Estimates, from a fitted model

ML-estimated formation enthalpy per atom [eV atom⁻¹]:
PtSi2: -0.44
DyTiO: -2.1
Fe2.5Cr0.5O4: -1.8
Fe0.24Er0.76AsO4: -2.4
EuIr: -0.49
ZnRu2Ge: -0.28
Pr2Ge2O7 (Fd-3m, #227): -2.9
Ag2S0.95N0.05O3: -0.8